Machine-learning estimates, not calculations

1. 4H-SiC (P63mc), vacancy of C next to interstitial Co: ML-HSE06 (remark: shallow levels aren't counted) transition level above valence band (+2/+1) 0.79 eV
2. monoclinic hafnium oxide (P2$_{1}$/c), pair made of strontium on the hafnium site and interstitial manganese ($\mathrm{Sr_{Hf}}$–$\mathrm{Mn_{i}}$): ML-predicted HSE06 (remark: shallow levels aren't counted) transition level above valence band (+2/+1) 1.98 eV